## amorphous Si41Co34Hf25 oxide
ML-r2SCAN with HSE06's shift results
remark: a learned potential made the glass; this method failed a lab check
estimated Tauc optical gap: 4.5 eV

## Ta2O5-PbO-La2O3 glass (35.2 mol% Ta2O5 and 21.1 mol% La2O3, balance PbO)
ML-r2SCAN with HSE06's shift results
remark: a learned potential made the glass; this method failed a lab check
estimated Tauc optical gap: 4.0 eV

## Se69Al16Ge15 glass
ML-r2SCAN with HSE06's shift results
remark: a learned potential made the glass; this method failed a lab check
estimated Tauc optical gap: 1.7 eV

## La2O3-HfO2 glass (27.6 mol% HfO2, balance La2O3)
ML-r2SCAN with HSE06's shift results
remark: a learned potential made the glass; this method failed a lab check
estimated Tauc optical gap: 5.0 eV

## P2O5-MgO-Y2O3 glass (31.9 mol% MgO and 14.3 mol% Y2O3, balance P2O5)
ML-r2SCAN with HSE06's shift results
remark: a learned potential made the glass; this method failed a lab check
estimated Tauc optical gap: 7.2 eV

## Ta2O5-Al2O3-ZrO2 glass (21 mol% Al2O3 and 9.5 mol% ZrO2, balance Ta2O5)
ML-r2SCAN with HSE06's shift results
remark: a learned potential made the glass; this method failed a lab check
estimated Tauc optical gap: 4.8 eV

## In2O3-SnO2-WO3-Al2O3 glass (31 mol% In2O3, 27.6 mol% WO3 and 6.9 mol% Al2O3, balance SnO2)
ML-r2SCAN with HSE06's shift results
remark: a learned potential made the glass; this method failed a lab check
estimated Tauc optical gap: 3.5 eV

## Zr0.52Y0.29Hf0.19O0.74N0.74 glass
ML-r2SCAN with HSE06's shift results
remark: a learned potential made the glass; this method failed a lab check
estimated Tauc optical gap: 3.1 eV

## SiO2-Ga2O3 glass (28.2 mol% Ga2O3, balance SiO2)
ML-r2SCAN with HSE06's shift results
remark: a learned potential made the glass; this method failed a lab check
estimated Tauc optical gap: 4.7 eV

## Al0.52Zr0.48O0.7N0.7 glass
ML-r2SCAN with HSE06's shift results
remark: a learned potential made the glass; this method failed a lab check
estimated Tauc optical gap: 3.4 eV

## TiO2-ZrO2-B2O3 glass (23.7 mol% ZrO2 and 7.5 mol% B2O3, balance TiO2)
ML-r2SCAN with HSE06's shift results
remark: a learned potential made the glass; this method failed a lab check
estimated Tauc optical gap: 4.1 eV

## In2O3-Ga2O3-GeO2 glass (40.8 mol% Ga2O3 and 5.8 mol% GeO2, balance In2O3)
ML-r2SCAN with HSE06's shift results
remark: a learned potential made the glass; this method failed a lab check
estimated Tauc optical gap: 2.4 eV

## Ag42Ge29Te29 glass
ML-r2SCAN with HSE06's shift results
remark: a learned potential made the glass; this method failed a lab check
estimated Tauc optical gap: 0.5 eV

## SiO2-TiO2-B2O3 glass (21.2 mol% TiO2 and 5.8 mol% B2O3, balance SiO2)
ML-r2SCAN with HSE06's shift results
remark: a learned potential made the glass; this method failed a lab check
estimated Tauc optical gap: 5.0 eV

## S37Se27Ge19Te17 glass
ML-r2SCAN with HSE06's shift results
remark: a learned potential made the glass; this method failed a lab check
estimated Tauc optical gap: 1.4 eV

## Al2O3-Lu2O3 glass (30 mol% Lu2O3, balance Al2O3)
ML-r2SCAN with HSE06's shift results
remark: a learned potential made the glass; this method failed a lab check
estimated Tauc optical gap: 5.6 eV

## Te44Ge31Se25 glass
ML-r2SCAN with HSE06's shift results
remark: a learned potential made the glass; this method failed a lab check
estimated Tauc optical gap: 0.8 eV

## amorphous Ti39Zr26Al18Lu17 oxide
ML-r2SCAN with HSE06's shift results
remark: a learned potential made the glass; this method failed a lab check
estimated Tauc optical gap: 4.3 eV

## P2O5-BaO-Al2O3 glass (30.5 mol% P2O5 and 22.1 mol% Al2O3, balance BaO)
ML-r2SCAN with HSE06's shift results
remark: a learned potential made the glass; this method failed a lab check
estimated Tauc optical gap: 6.5 eV

## S38Ge29Se27As6 glass
ML-r2SCAN with HSE06's shift results
remark: a learned potential made the glass; this method failed a lab check
estimated Tauc optical gap: 1.9 eV

## WO3-SiO2-GeO2 glass (35 mol% SiO2 and 24 mol% GeO2, balance WO3)
ML-r2SCAN with HSE06's shift results
remark: a learned potential made the glass; this method failed a lab check
estimated Tauc optical gap: 4.4 eV

## Hf0.93Lu0.07O1.53N0.29 glass
ML-r2SCAN with HSE06's shift results
remark: a learned potential made the glass; this method failed a lab check
estimated Tauc optical gap: 4.1 eV

## In2O3-Al2O3-Ga2O3-ZnO glass (23.1 mol% Al2O3, 7.7 mol% ZnO and 3.8 mol% Ga2O3, balance In2O3)
ML-r2SCAN with HSE06's shift results
remark: a learned potential made the glass; this method failed a lab check
estimated Tauc optical gap: 2.5 eV

## P2O5-doped SiO2 glass (13 mol% P2O5)
ML-r2SCAN with HSE06's shift results
remark: a learned potential made the glass; this method failed a lab check
estimated Tauc optical gap: 7.8 eV